Li2MnSnCl6 (space group R-3) by ML-r²SCAN+U+rVV10 shifted to the HSE06 gap => n(E ⊥ c) at 589 nm 1.99
MgZnPBr (space group R-3m) by ML-r²SCAN+rVV10 shifted to the HSE06 gap => n(E ⊥ c) at 589 nm 2.58
Rb2NaMg2H7 (space group I4/mmm) by ML-r²SCAN+rVV10 shifted to the HSE06 gap => n(E ⊥ c) at 589 nm 1.80
Y2PaTaS2N4 (space group P-42m) by ML-r²SCAN shifted to the HSE06 gap + spin-orbit coupling => n(E ⊥ c) at 589 nm 2.98
Cs2Li2TiS4 (space group P4_2/mcm) by ML-r²SCAN+rVV10 shifted to the HSE06 gap => n(E ⊥ c) at 589 nm 2.13
U2In9Si2RuO15 (space group R3) by ML-r²SCAN shifted to the HSE06 gap => n(E ⊥ c) at 589 nm 2.77
cobalt(II) metaphosphate (space group P-31m) by ML-r²SCAN+U shifted to the HSE06 gap => n(E ⊥ c) at 589 nm 1.79
AcPO4 (space group P3121) by ML-r²SCAN shifted to the HSE06 gap => n(E ⊥ c) at 589 nm 1.70
Y3SeCl7 (space group P3m1) by ML-r²SCAN+rVV10 shifted to the HSE06 gap => n(E ⊥ c) at 589 nm 1.93
Li3LaSe3 (space group R-3) by ML-r²SCAN shifted to the HSE06 gap => n(E ⊥ c) at 589 nm 2.35
Rb11V6In3Sb2O28 (space group P-3m1) by ML-r²SCAN shifted to the HSE06 gap => n(E ⊥ c) at 589 nm 1.95
FrKCeCl6 (space group P-31c) by ML-r²SCAN shifted to the HSE06 gap => n(E ⊥ c) at 589 nm 1.71
Pb2(AsO3)Br (space group P321) by ML-r²SCAN shifted to the HSE06 gap + spin-orbit coupling => n(E ⊥ c) at 589 nm 2.24
CaVHO2 (space group P4/mmm) by ML-r²SCAN shifted to the HSE06 gap => n(E ⊥ c) at 589 nm 2.28
BaMn2Sb2 (space group P-3m1) by ML-r²SCAN+rVV10 shifted to the HSE06 gap => n(E ⊥ c) at 589 nm 4.03
Tl5LiI4 (space group I4/mmm) by ML-r²SCAN+rVV10 shifted to the HSE06 gap => n(E ⊥ c) at 589 nm 2.93
HgMn(SCN)4 (space group I-4) by ML-r²SCAN shifted to the HSE06 gap => n(E ⊥ c) at 589 nm 2.06
Ag2FeScO4 (space group P-3m1) by ML-r²SCAN+U shifted to the HSE06 gap => n(E ⊥ c) at 589 nm 2.55
Na5CuO2Sb (space group P4/mmm) by ML-r²SCAN shifted to the HSE06 gap => n(E ⊥ c) at 589 nm 2.25
V6OsO12 (space group R-3) by ML-r²SCAN shifted to the HSE06 gap => n(E ⊥ c) at 589 nm 2.57
Mg3SbN (space group P63/mmc) by ML-r²SCAN+rVV10 shifted to the HSE06 gap => n(E ⊥ c) at 589 nm 3.79
ordered Al0.6Ga0.4Cd2SbCl4 (space group I4_1/a) by ML-r²SCAN+rVV10 shifted to the HSE06 gap => n(E ⊥ c) at 589 nm 2.44
NaLi2AcBi2 (space group P-3m1) by ML-r²SCAN+rVV10 shifted to the HSE06 gap => n(E ⊥ c) at 589 nm 4.33
TlScSeS (space group R3m) by ML-r²SCAN+rVV10 shifted to the HSE06 gap => n(E ⊥ c) at 589 nm 3.13
Na2RaNb2O7 (space group I4/mmm) by ML-r²SCAN shifted to the HSE06 gap => n(E ⊥ c) at 589 nm 2.12
VS2O6 (space group P4cc) by ML-r²SCAN+U shifted to the HSE06 gap => n(E ⊥ c) at 589 nm 1.83
CsNiH3 (space group P63/mmc) by ML-r²SCAN shifted to the HSE06 gap => n(E ⊥ c) at 589 nm 1.98
Sr4NaF10 (space group R-3m) by ML-r²SCAN shifted to the HSE06 gap => n(E ⊥ c) at 589 nm 1.62
CaCd3(CO3)4 (space group R32) by ML-r²SCAN shifted to the HSE06 gap => n(E ⊥ c) at 589 nm 1.79
thorium nitride iodide (space group P4/nmm) by ML-r²SCAN+rVV10 shifted to the HSE06 gap => n(E ⊥ c) at 589 nm 2.54
Be3Ge2SiAs6 (space group I-42d) by ML-r²SCAN+rVV10 shifted to the HSE06 gap => n(E ⊥ c) at 589 nm 3.63
Cs2KPu3O12 (space group R-3m) by ML-r²SCAN shifted to the HSE06 gap => n(E ⊥ c) at 589 nm 2.43